Wherever a method is named below, the value is a machine-learned estimate of what it would give, not a calculation or measurement. Some random noise has been added.

In the estimated HSE description of a nickel–lithium defect pair (Ni_i–Li_i) in 3C-SiC, the binding energy (positive = bound) for neutral pair from neutral constituents is 1.0 eV.
The entry for Pd on Hf's site next to interstitial N in HfO2 (Pca21) records the estimated HSE binding energy of the complex for neutral defects (energy cost of separating the pair) as 2.2 eV.
The table lists the estimated HSE association energy (> 0 is attractive) for neutral defects for a barium–tungsten defect pair (Ba_Hf–W_i) in hafnium silicate (I4_1/amd) as 7.0 eV.
Result for a complex of fluorine substituting for oxygen and a silver interstitial in cubic Y2O3, estimated HSE level, pair binding energy (positive if bound) for neutral pair from neutral constituents: 0.11 eV.
Next is nickel substituting for W adjacent to tin occupying one W site in single-layer WS₂, where estimated HSE puts the neutral-pair binding energy at 1.28 eV.
In estimated HSE, the pairing energy for neutral pair from neutral constituents (> 0 is attractive) associated with Sc on Zn's site next to interstitial Al in zinc-blende ZnS (F-43m) is 0.76 eV.
